A fitted model's guesses for possibly hypothetical materials (not calculations).

Calculations on LiCu3Bi8Te2 (space group Cmmm, no. 65) with ML-r2SCAN+rVV10 yield a D_calc of 8.87 g/cc.
Calculations on Yb2Sr (space group P63/mmc) with ML-r2SCAN meta-GGA yield a stiffness coefficient c44 of 11.5 GPa.
Calculations on NaMn(SeO4)2 (space group C2/m, no. 12) with ML-r2SCAN+SOC yield a k-linear spin-splitting coefficient of the valence band of 0.0000 eV Å.
Calculations on CaScZn2Ge2 (space group P-3m1, no. 164) with ML-r2SCAN meta-GGA (remark: probably metallic, and in good metals electrons carry most of the heat) yield a minimum lattice thermal conductivity κ_min of 0.86 W/m-K.
Calculations on Ba2CdSi2OS6 (space group P-421m, no. 113) with ML-r2SCAN meta-GGA yield a below-gap reflectance of 0.118.
Calculations on Ra3O2(SO4) (space group P21/m, no. 11) with ML-r2SCAN+rVV10 and r2SCAN yield a total intensity of the IR-active modes of 5558 km/mol.
Calculations on Cs5YGeAs2S9 (space group C2, no. 5) with ML-r2SCAN+rVV10 and HSE06 yield a refractive index of 2.01.
Calculations on Ta2In5SBr13 (space group P-1, no. 2) with ML-HSE06 hybrid DFT yield a predicted direct gap E_g^dir of 1.84 eV.